Surrogate-model predictions

4H-SiC (P63mc), Co_C substitutional defect and the Si vacancy side by side by ML-HSE06 → binding energy (attraction positive) for Co_C(+1) + v_Si(0) → Co_C–v_Si(+1) 5.1 eV
2H-MoS2 (P63/mmc), single Mo vacancy immediately neighbouring the Sn_Mo substitutional defect by estimated HSE06 → binding energy, neutral complex from neutral partners 0.99 eV